Machine-learning estimates, not calculations

Ag (110) on CoSi (110) by ML-r2SCAN+rVV10 → work of separation 2.09 J/m2
NdHg (110) on fcc Co (100) by ML-r2SCAN+rVV10 → work of separation 2.94 J/m2
Si (110) on K2Se3 (100) by ML-r2SCAN+rVV10 → work of separation 1.11 J/m2
Ca4As2O (001) on MgTa2O6 (100) by ML-r2SCAN+rVV10 → work of separation 1.15 J/m2
P3121 IrGe4(10-11) on I41/amd WB(001) by ML-r2SCAN+rVV10 → work of separation 2.35 J/m2
Au (111) on Cu3Au (100) by ML-r2SCAN+rVV10 → work of separation 3.28 J/m2
TiAl3 (112) on CaCO3 (10-14) by ML-r2SCAN+rVV10 (remark: this method failed a lab check: work of separation) → work of separation 0.71 J/m2
Cc Cu2SiS3(010) on Fdd2 Ba3P4(100) by ML-r2SCAN+rVV10 → work of separation 1.18 J/m2
Mg(0001) on Ti2N(101) (anti-rutile structure) by ML-r2SCAN+rVV10 (remark: this method has passed no lab check, and failed one on pairs that react) → work of separation 2.07 J/m2
Cu (111) on CaHBr (001) by ML-r2SCAN+rVV10 (remark: this method failed a lab check: work of separation) → work of separation 0.31 J/m2
I41/amd Sn(101) on Pm-3n V3Ge(111) by ML-r2SCAN+rVV10 → work of separation 3 J/m2
LaRu2 (110) on Cu3NbSe4 (110) by ML-r2SCAN+rVV10 (remark: this method failed a lab check: work of separation) → work of separation 2.37 J/m2
GeSe (100) on ScBO3 (10-14) by ML-r2SCAN+rVV10 → work of separation 0.39 J/m2
PaAs2 (001) on YRh2 (100) by ML-r2SCAN+rVV10 → work of separation 2.69 J/m2
Pt2B (0001) on Mo2GaC (0001) by ML-r2SCAN+rVV10 → work of separation 5.5 J/m2
MoP (10-10) on RbCaF3 (110) by ML-r2SCAN+rVV10 (remark: this method failed a lab check: work of separation) → work of separation 0.52 J/m2
TiB2 (0001) on Hf (10-10) by ML-r2SCAN+rVV10 → work of separation 7.45 J/m2
Cs2TeBr6 (100) on ZnAs2 (100) by ML-r2SCAN+rVV10 → work of separation 0.28 J/m2
TiN (100) on Ag4SiO4 (101) by ML-r2SCAN+rVV10 (remark: this method failed a lab check: work of separation) → work of separation 1.83 J/m2
Zr2N2S (0001) on SiC2N4 (111) by ML-r2SCAN+rVV10 → work of separation 1.4 J/m2
InTe (111) on Ti5Si3 (0001) by ML-r2SCAN+rVV10 → work of separation 2.63 J/m2
Cmcm ZrSi2(021) on P-6m2 MoP(10-10) by ML-r2SCAN+rVV10 → work of separation 2.17 J/m2
NdPt2 (110) on cubic TaN (100) by ML-r2SCAN+rVV10 → work of separation 2.38 J/m2
TaB2 (0001) on Pd7Se4 (110) by ML-r2SCAN+rVV10 → work of separation 3.91 J/m2